Estimates, from a fitted model

For each compound: ML-estimated elastic constant C33 [GPa]; ML-estimated enthalpy of formation [eV/atom]; ML-estimated thermal conductivity [W/(m K)]
Mg₀.₀₃₁₅Zn₀.₀₃₁₅Zr₀.₀₆₃Al₀.₈₇₄N = 331, -1.6, 10
Ce4Tl3In3O12 = 148, -2.5, 2.0
IrC = 632, 0.21, 53
Sn₀.₉₉Ge₀.₀₁ = 81, -0.04, 46
Cu₃VHoAs₂O₁₂ = 180, -1.8, 2.3
LiBeAlN2 [I4/mmm] = 277, -1.2, 14
GaNO₄ = 46.7, -0.9, 2.8
Pt₆ZnY₁₄ = 104, -0.8, 1.7